Task: estimate the ML-DFT-r2SCAN result for Nb<sub>2</sub>In<sub>6</sub>Ga<sub>3</sub>CN<sub>13</sub>(100) (P2<sub>1</sub>/c, No. 14).
Answer: ionization potential 5.03 eV